Properties predicted by machine learning for real and hypothetical materials (not calculations).

ML-r2SCAN and r2SCAN+rVV10 run on Rb2AgAs (P-1, no. 2) finished: static relative permittivity = 10
ML-DFT (r2SCAN) run on LuHf2TaTi2O12 (Pnma) finished: static relative permittivity = 38
ML-r2SCAN and r2SCAN+rVV10 run on ordered Cd0.5Zn0.5Se (I-42d, no. 122) finished: static relative permittivity = 10
ML-r2SCAN, with HSE06's ε∞ run on La5Y3O12 (I2_12_12_1, no. 24) finished: static relative permittivity = 16
ML-r2SCAN and HSE06 run on NaLiYb2F8 (Cmcm, no. 63) finished: static relative permittivity = 9
ML-r2SCAN and r2SCAN+rVV10 run on ordered Ga0.2Al0.8As (Imm2, no. 44) finished: static relative permittivity = 11
ML-hybrid DFT (HSE06) run on SnMnHfO4 (Pnma, no. 62) finished: static relative permittivity = 26
ML-r2SCAN and r2SCAN+rVV10 run on HgAlSiSb3 (C2221) finished: static relative permittivity = 18
ML-r2SCAN and HSE06 run on BiPtScO6 (P4_2nm, no. 102) finished: static relative permittivity = 16
ML-r2SCAN+U and HSE06 run on Ca2FeO2(BO3) (Pbam, no. 55) finished: static relative permittivity = 15
ML-PBEsol+U run on Ti2P2O7 (P-1) finished: static relative permittivity = 10
ML-r2SCAN+rVV10 and HSE06 run on Li2BaTiSe4 (I-42m, no. 121) finished: static relative permittivity = 10
ML-r2SCANh run on BaAl2O4 (P6_3, no. 173) finished: static relative permittivity = 11
ML-DFT (r2SCAN) run on BaMg2N2 (P-3m1, no. 164) finished: static relative permittivity = 23
ML-DFT (r2SCAN) run on Ca11HfC24 (C2/m) finished: static relative permittivity = 16
ML-DFT (r2SCAN) run on SiAg2Te4Se3O9 (P2_12_12_1, no. 19) finished: static relative permittivity = 12
ML-r2SCAN and r2SCAN+rVV10 run on Li2ZnI4 (P-62m, no. 189) finished: static relative permittivity = 9
ML-r2SCAN+U, with HSE06's ε∞ run on SbO3 (Imm2, no. 44) finished: static relative permittivity = 10
ML-DFT (r2SCAN) run on C14H6CuN7 (C2221) finished: static relative permittivity = 3.8
ML-r2SCAN, with HSE06's ε∞ run on Cs4MnO4 (P-1, no. 2) finished: static relative permittivity = 11
ML-DFT (r2SCAN) run on Sr2BiRuO6 (P2_1/c, no. 14) finished: static relative permittivity = 48
ML-PBEsol+U run on CsNaSi2O4 (C2/m, no. 12) finished: static relative permittivity = 7
ML-r2SCAN and r2SCAN+rVV10 run on La3Mg2Zn10As11 (Fmm2, no. 42) finished: static relative permittivity = 26
ML-r2SCAN+U and HSE06 run on EuLa2Se4 (P2_1/m, no. 11) finished: static relative permittivity = 17